Learned estimates of DFT results for real and hypothetical materials (not simulated directly):

compound; symmetry; method; phonon-limited resistivity at 300 K [μΩ cm]
Zr3AlC4; No. 221; ML-PBEsol; 21.4
DyCuGa; No. 62; ML-r2SCAN; 41.0
Co6GaGe; No. 225; ML-PBEsol; 22.5
RuPt4; R-3m; ML-r2SCAN; 14.1
MnIr3B8; No. 194; ML-PBEsol; 16.7
BaNi2Fe2N4; No. 2; ML-r2SCAN; 93
Gd4Hf4SiBi2C2; No. 99; ML-r2SCAN; 59
MnFe4Cu9Ni9Mo; P4/mmm; ML-PBEsol; 12.8
Sc3CuO; No. 63; ML-r2SCAN; 106
DyLuRhAu; F-43m; ML-r2SCAN; 13.1
KCr20S32; No. 12; ML-r2SCAN; 232
TaZn2Te2; No. 62; ML-r2SCAN; 69
Ta3Sr4; P63/m; ML-r2SCAN; 96
SrPb; Cmcm; ML-r2SCAN; 52
SnCo4Ag5; No. 19; ML-r2SCAN; 16.0
Ga3PdSn4; P21/m; ML-r2SCAN; 28.4
PdAg2Zn; No. 225; ML-r2SCAN; 3.75
Ti4CrBi2; I4/mcm; ML-r2SCAN; 114
Pa9Cu16Te3; No. 59; ML-r2SCAN; 128
LiSn; No. 10; ML-r2SCAN; 18.0
Ni7GeAsPd7; No. 123; ML-r2SCAN; 16.1
Ba4Al4Pd13Au25; No. 9; ML-PBEsol+SOC; 30.2
Mg7Rh; No. 166; ML-r2SCAN; 10.3
LaRh2; No. 227; ML-PBEsol; 27.6